Machine-learning estimates, not calculations

CuAu-I ordered InGaAs2 (space group P-4m2), interstitial H next to interstitial vanadium (V, which isn't a vacancy), an ordered alloy / ML-predicted HSE06 (remark: shallow levels aren't counted) / transition level above valence band (+2/+1): 0.45 eV
BN (space group F-43m), migration of interstitial ruthenium, zinc-blende, charge +2 / surrogate r2SCAN / migration barrier: 2.37 eV